Machine-learning estimates, not calculations

* cubic LiI (100) on SiC (110) (F-43m): ML-predicted r²SCAN+rVV10 work of separation 0.4 J m-2
* α-Ti3AlC2 (0001) on trigonal Ta2C (0001): ML-predicted r²SCAN+rVV10 work of separation 5.36 J m-2
* cubic AlSb (110) on stannite-type Cu2CdSnTe4 (001): ML-predicted r²SCAN+rVV10 work of separation 0.39 J m-2
* Pt (001)/TaN (10−10) (tungsten carbide type): ML-predicted r²SCAN+rVV10 (remark: this method has passed no lab check, and failed one on pairs that react) work of separation 2.51 J m-2
* I4/mcm Co2B(211) on Fm-3m Pt(111): ML-predicted r²SCAN+rVV10 work of separation 4.78 J m-2
* tetragonal Nb4N5 (100) on monoclinic CaTiSiO5 (100): ML-predicted r²SCAN+rVV10 (remark: this method failed a lab check: work of separation) work of separation 1.62 J m-2
* P6/mmm CoSn(0001) on P-3m1 La2O3(0001): ML-predicted r²SCAN+rVV10 (remark: this method failed a lab check: work of separation) work of separation 1 J m-2
* I23 Bi12GeO20(100) on R-3m SrCeN2(10-14): ML-predicted r²SCAN+rVV10 work of separation 1.18 J m-2
* 4H SiC (10-10) on pyrochlore Gd2Ti2O7 (100): ML-predicted r²SCAN+rVV10 work of separation 1.8 J m-2
* hexagonal Ti (0001) on SiO2 (110) (I-42d): ML-predicted r²SCAN+rVV10 (remark: this method failed a lab check: work of separation) work of separation 3.08 J m-2
* Im-3m W(110) on I41/amd NbBO4(110): ML-predicted r²SCAN+rVV10 (remark: this method failed a lab check: work of separation) work of separation 2.53 J m-2
* I4/mcm Hf2Ge(112) on I4/mmm NbPd3(112): ML-predicted r²SCAN+rVV10 work of separation 3.98 J m-2
* cubic LaSe (100) on tetragonal LaOF (001): ML-predicted r²SCAN+rVV10 (remark: this method failed a lab check: work of separation) work of separation 0.98 J m-2
* I4/mmm Rb2CaH4(001) on Pnma BiF3(010): ML-predicted r²SCAN+rVV10 work of separation 0.29 J m-2
* cubic Co2MnGa (110) on orthorhombic Cr3C2 (001): ML-predicted r²SCAN+rVV10 work of separation 4.6 J m-2
* tetragonal NbAs (001) on delafossite PtCoO2 (11-20): ML-predicted r²SCAN+rVV10 work of separation 4.6 J m-2
* rhombohedral PtTe (0001) on hexagonal ScTe (10-10): ML-predicted r²SCAN+rVV10 work of separation 0.45 J m-2
* Pm-3m HoTl(100) on P21/c TaON(100): ML-predicted r²SCAN+rVV10 (remark: this method failed a lab check: work of separation) work of separation 3.08 J m-2
* Fm-3m CoSi2(110) on Im-3m V(100): ML-predicted r²SCAN+rVV10 work of separation 4.03 J m-2
* P6/mmm SrAg5(0001) on R-3c CaCO3(0001): ML-predicted r²SCAN+rVV10 (remark: this method failed a lab check: work of separation) work of separation 0.69 J m-2
* tetragonal Ti5Se4 (100) on tetragonal MoO2 (100): ML-predicted r²SCAN+rVV10 work of separation 1.83 J m-2
* Cc Cu2SiSe3(010) on R-3m RbTmS2(0001): ML-predicted r²SCAN+rVV10 work of separation 0.27 J m-2
* hexagonal Tb (10-10) on tetragonal TiAl3 (112): ML-predicted r²SCAN+rVV10 work of separation 2.52 J m-2
* Cmcm HfSi2(010) on P-3c1 Mg4Ta2O9(0001): ML-predicted r²SCAN+rVV10 (remark: this method failed a lab check: work of separation) work of separation 1.04 J m-2
* Cu3Au (111)/La-ended X1 oxyorthosilicate-type La2SiO5 (010): ML-predicted r²SCAN+rVV10 (remark: this method failed a lab check: a work of adhesion's change between two substrates) work of separation 0.9 J m-2
* rhombohedral TlErS2 (0001) on orthorhombic Cs2Se3 (110): ML-predicted r²SCAN+rVV10 work of separation 0.3 J m-2
* tetragonal TiAl (110) on cubic TaC (100): ML-predicted r²SCAN+rVV10 work of separation 2.5 J m-2
* CrSi2-type NbGe2 (10-10) on cubic Laves phase MgCu2 (100): ML-predicted r²SCAN+rVV10 work of separation 2.66 J m-2
* Pm-3m ThTe(100) on P4/nmm BiOI(001): ML-predicted r²SCAN+rVV10 (remark: this method failed a lab check: work of separation) work of separation 1.45 J m-2
* tetragonal TiAl3 (101) on β-TeO3 (11-20): ML-predicted r²SCAN+rVV10 (remark: this method failed a lab check: work of separation) work of separation 6.09 J m-2
* P4/nmm InBi(001) on Pm-3m YB6(111): ML-predicted r²SCAN+rVV10 work of separation 0.62 J m-2
* body-centered cubic Mo (100) on Cu3Au-type VIr3 (111): ML-predicted r²SCAN+rVV10 work of separation 5.2 J m-2